{"compound": "La5 Si4", "space_group": "P41212, No. 92", "system": "(100) facet", "method": "ML-r²SCAN", "work function [eV]": 2.73}
{"compound": "S1 Sb1 Sm3", "space_group": "C2/c, No. 15", "system": "(010) facet", "method": "ML-r²SCAN", "work function [eV]": 3.20}